Estimated by a model fitted to DFT

Q: What does ML-estimated r2SCAN+rVV10 give for a NiTe₂ (0001) (P3̄m1)/Cu₃Al (100) (Pmmn) junction?
A: The interfacial work of separation is 1.31 J m⁻².

Q: What does ML-estimated r2SCAN+rVV10 give for P4/mbm Mo3B2(100) on I41/amd Mo2N(001)?
A: The interfacial work of separation is 5.07 J m⁻².

Q: What does ML-estimated r2SCAN+rVV10 give for Fm-3m CsF(100) on P63mc CdS(10-10)?
A: The interfacial work of separation is 0.46 J m⁻².

Q: What does ML-estimated r2SCAN+rVV10 give for Sr(001) on V-ended SrVO3(001) (cubic perovskite structure) (remark: this method has passed no lab check, and failed one on pairs that react)?
A: The interfacial work of separation is 2.47 J m⁻².

Task: estimate the ML-estimated r2SCAN+rVV10 result for Pnma PtSi(100) on F-43m GaSb(100) (remark: this method failed a lab check: work of separation).
Answer: interfacial work of separation 1.9 J m⁻²

Q: What does ML-estimated r2SCAN+rVV10 give for a Ta₂C (011̄1) (P3̄m1)/Gd₂BiO₂ (001) (I4/mmm) junction?
A: The interfacial work of separation is 2.67 J m⁻².

Q: What does ML-estimated r2SCAN+rVV10 give for a Ta₂Ni (101) (I4/mcm)/Ti₂AlC (0001) (P6₃/mmc) junction?
A: The interfacial work of separation is 4.4 J m⁻².

Task: estimate the ML-estimated r2SCAN+rVV10 result for a TaSi₂ (0001) (P6₄22)/As₂S₃ (010) (P2₁/c) junction (remark: this method failed a lab check: work of separation).
Answer: interfacial work of separation 1.35 J m⁻²

Q: What does ML-estimated r2SCAN+rVV10 give for Pm-3m Rb3AuO(110) on I41/a CaWO4(001)?
A: The interfacial work of separation is 0.36 J m⁻².

Task: estimate the ML-estimated r2SCAN+rVV10 result for R-3 BaSnF6(01-12) on I-42d SiO2(100).
Answer: interfacial work of separation 2.16 J m⁻²

Q: What does ML-estimated r2SCAN+rVV10 give for a NbN (100) (Fm3̄m)/Zr₃O (101̄1) (R3̄c) junction?
A: The interfacial work of separation is 2.73 J m⁻².

Q: What does ML-estimated r2SCAN+rVV10 give for a Cs₂Se₃ (010) (Cmc2₁)/BaZrN₂ (001) (P4/nmm) junction?
A: The interfacial work of separation is 0.5 J m⁻².

Q: What does ML-estimated r2SCAN+rVV10 give for a NiTe₂ (0001) (P3̄m1)/Pb (111) (Fm3̄m) junction?
A: The interfacial work of separation is 0.79 J m⁻².

Task: estimate the ML-estimated r2SCAN+rVV10 result for a ZnSnP₂ (110) (I4̄2d)/CaSnO₃ (001) (Pnma) junction.
Answer: interfacial work of separation 1.29 J m⁻²

Q: What does ML-estimated r2SCAN+rVV10 give for a Sc (0001) coating on orthorhombic perovskite-type NaTaO₃ (010) (remark: this method failed a lab check: a work of adhesion's change between two substrates)?
A: The interfacial work of separation is 1.32 J m⁻².

Q: What does ML-estimated r2SCAN+rVV10 give for P63/mmc Nb2AlC(0001) on Pnma NdGaO3(110) (remark: this method failed a lab check: work of separation)?
A: The interfacial work of separation is 2.78 J m⁻².

Q: What does ML-estimated r2SCAN+rVV10 give for I4/mmm BaO2(001) on Fm-3m Rb2O(110)?
A: The interfacial work of separation is 0.5 J m⁻².

Task: estimate the ML-estimated r2SCAN+rVV10 result for P63/mmc Lu(0001) on Pmmn Cu3Sn(001).
Answer: interfacial work of separation 2.87 J m⁻²

Task: estimate the ML-estimated r2SCAN+rVV10 result for F-43m NiMnSb(111) on P63mc Ru7B3(0001).
Answer: interfacial work of separation 4.43 J m⁻²

Task: estimate the ML-estimated r2SCAN+rVV10 result for a NiSb₂ (010) (Pnnm)/Ga₂O₃ (011̄2) (R3̄c) junction (remark: this method failed a lab check: work of separation).
Answer: interfacial work of separation 0.68 J m⁻²

Q: What does ML-estimated r2SCAN+rVV10 give for a Ga (010) coating on MnP-type PtSi (011) (remark: this method has passed no lab check, and failed one on pairs that react)?
A: The interfacial work of separation is 2.09 J m⁻².

Task: estimate the ML-estimated r2SCAN+rVV10 result for a Zr (0001) coating on rock salt-type TaC (001) (remark: this method has passed no lab check, and failed one on pairs that react).
Answer: interfacial work of separation 3.45 J m⁻²

Q: What does ML-estimated r2SCAN+rVV10 give for I41/amd YPO4(100) on P63/mmc MoSe2(0001)?
A: The interfacial work of separation is 0.4 J m⁻².

Task: estimate the ML-estimated r2SCAN+rVV10 result for Pm-3m LaCd(100) on F-43m CdTe(110) (remark: this method failed a lab check: work of separation).
Answer: interfacial work of separation 1.72 J m⁻²